Estimates, from a fitted model

# ML-estimated phonon thermal conductivity [W/(m K)]; ML-estimated bulk modulus [GPa]
InP<sub>0.9</sub>Sb<sub>0.1</sub>, 24, 66
Sb<sub>2</sub>Te<sub>0.7</sub>Si<sub>0.3</sub>Ru, 1.9, 92
Ta0.7614Hf0.0486CoSb, 2.7, 150
ScTeAs, 3.8, 73
B<sub>5</sub>S<sub>3</sub>H<sub>5</sub>, 7.0, 11.2
La0.8722Y0.0178Fe4Sb12.02, 1.5, 91
Pb<sub>9</sub>Ga<sub>4</sub>Zn<sub>10</sub>Se<sub>2</sub>S<sub>23</sub>, 1.2, 45.6
LuNi<sub>0.8</sub>Co<sub>0.2</sub>Sb, 3.8, 103
Cu<sub>0.777</sub>Ag<sub>0.333</sub>Mn<sub>0.9</sub>As<sub>0.99</sub>, 1.6, 75
Mo0.243Ta0.567CoSb, 3.0, 146
GeBTe<sub>3</sub>, 1.9, 33.2
MgZrNi<sub>2</sub>Sb<sub>2</sub>, 3.5, 102
GeSbP<sub>3</sub>, 4.2, 43.7
InBa<sub>3</sub>P<sub>3</sub>, 1.3, 37.7
AlCu<sub>0.8</sub>Ag<sub>0.2</sub>Te<sub>2</sub>, 3.0, 52
LuCo<sub>0.28</sub>Ni<sub>0.72</sub>Sb, 3.9, 106